Properties predicted by machine learning for real and hypothetical materials (not first-principles results):

The (111) surface plane of Al4Cu3B3Pt5Rh in Fdd2, No. 43 was studied in ML-r2SCAN meta-GGA, where its surface energy equals 1.57 J/m2. glassy Al0.55Mg0.28La0.13Ga0.04O1.36 was studied in ML-r2SCAN meta-GGA (remark: a learned potential made the glass), where its formation energy equals -3.12 eV/atom. Within ML-r2SCAN+rVV10, Na2CaMgSb2 in Pmc21, No. 26 is found to have a predicted band gap of 1.19 eV. Within ML-r2SCAN+rVV10, KCa2SnTe3C2 in P4/mmm, No. 123 is found to have a bulk modulus of 36.4 GPa. Within ML-HSE06 hybrid DFT, a substitutional S impurity at the F site in PdF4 (palladium tetrafluoride) in Fdd2, No. 43 (remark: further charges may be stable) is found to have a transition level above valence band (0/-1) of 2.86 eV. Within ML-DFT (PBEsol), the (411) surface plane of Ta3V2Mo3 in Immm, No. 71 is found to have a work function of 4.24 eV. The (10-11) surface plane of Ag4ZnAl2 in R-3m, No. 166 was studied in ML-RPBE, where its adsorption energy of H by RPBE equals 0.20 eV. an In0.9375Ga0.0625As/In0.8125Al0.1875As heterostructure (substrate: InP(110)) was studied in ML-HSE06 + spin-orbit coupling (remark: this method failed a lab check), where its hole barrier from the first layer into the second equals 0.15 eV. Within ML-r2SCAN meta-GGA, EuPdTeO6 in P312, No. 149 is found to have a shear modulus of 50 GPa. Within ML-r2SCAN meta-GGA, Sr2LaAg2 in P4/mbm, No. 127 is found to have an energy of formation of -0.17 eV/atom. Within ML-r2SCAN meta-GGA, Zn2AuScO4 in P-3m1, No. 164 is found to have a predicted band gap of 1.39 eV. NaPtRhO4 in Pmmn, No. 59 was studied in ML-r2SCAN meta-GGA, where its mean electron mass equals 1.52 m_e. Pd(111) on MgWO4(−111) (wolframite structure) was studied in ML-r2SCAN+rVV10 (remark: this method failed a lab check), where its work of separation equals 0.90 J/m². CH3N2OCs in Pbca was studied in ML-r2SCAN+rVV10, where its hole mass equals 9.7 m_e. Mg9Be2Ni17W6 in P4/mmm was studied in ML-r2SCAN meta-GGA, where its predicted band gap equals 0.00 eV. Au2Cu2Bi in Cmmm was studied in ML-r2SCAN meta-GGA, where its energy of formation equals 0.07 eV/atom.